Within ML-r2SCAN+U, monoclinic gold chromium oxide (AuCrO₄) in P2₁/m is found to have a largest spin magnetic moment in an atom-centered sphere of 0.5 Bohr magnetons. Within ML-r2SCAN meta-GGA, trigonal Y-Mg-Ni-Rh compound Y₂Mg₁₄Ni₅Rh₅ in P3̄ is found to have a largest spin magnetic moment in an atom-centered sphere of 0.5 Bohr magnetons. monoclinic Se₃Mo₅N₄ in Pm was studied in ML-r2SCAN meta-GGA, where its largest spin magnetic moment in an atom-centered sphere equals 0.5 Bohr magnetons. monoclinic magnesium vanadium sulfide (MgV₄S₈) in Pm was studied in ML-r2SCAN+rVV10, where its largest spin magnetic moment in an atom-centered sphere equals 1.5 Bohr magnetons.